# Properties predicted by machine learning for possibly hypothetical materials (not calculations)

crystal	space group	case	functional	remark	result
RaLiAgGeF8	Immm	-	ML-r²SCAN+rVV10	-	formation energy per atom -2.97 eV/atom
Zn2S3	C2221	-	ML-r²SCAN+rVV10	-	m_e* 0.53 m_0
RaThInP3	Cmcm	(130) surface, from the bulk band edges	ML-HSE06	-	VBM depth below vacuum 4.16 eV
Cu3GaAl8O15	Cm	-	ML-r²SCAN	-	G-modulus 93 GPa
CrCoNi2TeO8	P-1	-	ML-r²SCAN+U	-	estimated electronic band gap 1.42 eV
Cu3BeS4(103) surface	I-42m	-	ML-r²SCAN	-	r2SCAN-calculated oxygen adsorption energy ΔE_O 0.88 eV
NaNb2InO7	C2221	-	ML-r²SCAN	-	estimated electronic band gap 2.97 eV
K3Ba2Pu3MgCl18	P63mc	-	ML-r²SCAN+U	-	estimated electronic band gap 1.77 eV
Bi2TiO5	Cc	-	ML-HSE06	-	estimated electronic band gap 3.74 eV
amorphous Al2Mg2O5 on InGaAs2	-	-	ML-r²SCAN with hybrid band edges	a learned potential made the glass; this method failed a lab check	electron tunneling barrier 2.71 eV
GaPdF6	P-1	-	ML-r²SCAN	-	effective mass of holes 12.3 m_0
La5Mg7In3Ni2	P1	-	ML-r²SCAN	-	formation energy per atom -0.32 eV/atom
Si1−xSnx (x = 0.625)/Si1−xGex (x = 0.78125) interface, (001) orientation, at the in-plane lattice constant of Ge	-	-	ML-HSE06 + spin-orbit coupling	this method failed a lab check	valence band discontinuity ΔE_v (positive if higher in Si0.375Sn0.625) 0.33 eV
GaGe2Si4As	Pm	Al-for-Ge substitution	ML-HSE06	further charges may be stable	E(0/-1) - E_VBM 0.02 eV
ML SnSe on a HfTe2 electrode	-	-	ML-r²SCAN+rVV10 with HSE06 band edges	this method failed a lab check	Schottky barrier to the conduction band 1.44 eV
PdPtAg4	Pmmm	-	ML-r²SCAN	-	estimated electronic band gap 0.00 eV